ML-r²SCAN+rVV10 predicts that amorphous Ge41As16Ti43 (remark: a learned potential made the glass) has an E-modulus of 99 GPa. ML-r²SCAN+rVV10 with HSE06 band edges predicts that Ni(001) on LaOBr(001) (matlockite structure) has an E_c − E_F at the interface of 1.42 eV.